Rough figures, taken from calculations and perturbed at random

Mg on Hf's site next to Si on Hf's site in monoclinic HfO2 (space group P21/c) was studied in approximate HSE (remark: the host may rearrange around Mg_Hf–Si_Hf(0)), where its association energy (neutral pair from neutral constituents, energy cost of separating the pair) equals 1.36 eV.